Dy<sub>2</sub>MgGeO<sub>6</sub> (P2<sub>1</sub>3, #198) was studied in ML-r²SCAN+rVV10 (remark: without LO-TO splitting), where its highest zone-center phonon frequency equals 743 cm⁻¹.
Within ML-r²SCAN+rVV10, ternary skutterudite Co<sub>2</sub>Ge<sub>3</sub>Se<sub>3</sub> (remark: without LO-TO splitting) is found to have a highest zone-center phonon frequency of 310 cm⁻¹.
BaZn<sub>3</sub>O<sub>4</sub> (Pnma, #62) was studied in ML-DFT (r2SCAN) (remark: without LO-TO splitting), where its highest zone-center phonon frequency equals 620 cm⁻¹.
NdTaO<sub>4</sub> (C2/c, #15) was studied in ML-DFT (r2SCAN) (remark: without LO-TO splitting), where its highest zone-center phonon frequency equals 812 cm⁻¹.